Estimates, from a fitted model

# ML-estimated lattice parameter a [angstroms]; ML-estimated volume per atom [Å³ per atom]; ML-estimated formation enthalpy [eV/at.]; ML-estimated modulus of rigidity [GPa]
K₄SiSe₄ (P4̄2₁c) = 10.81, 31.8, -1.29, 7.9
Ta0.78Ge0.22N (Fm-3m) = 5.071, 11.38, -0.97, 120
Ca₃O₂ (P4/mbm) = 6.068, 19.90, -2.48, 28
Ba₀.₉₈Co₀.₀₂SnO₃ (Pm3̄m) = 4.200, 13.85, -2.56, 100
KInO2 (I41/amd) = 3.489, 14.32, -1.87, 52
ScK₂Ge₂O₆F (P4₂/mnm) = 8.36, 14.84, -2.61, 34
NiCaO₁₀Si₄ (P4/ncc) = 7.93, 12.50, -2.96, 41
Ni2MgO4 (Fd-3m) = 7.03, 9.89, -1.67, 53